{"formula": "LaNi3Si2", "sg": "Imma", "case": "neutral La vacancy, La-rich", "xc": "ML-r2SCAN", "defect formation energy [eV]": 3.4}
{"formula": "N33Sc7TaTi22W3", "sg": "Cm", "case": "neutral nitrogen vacancy (V_N), at the N-rich extreme", "xc": "ML-r2SCAN", "defect formation energy [eV]": 0.8}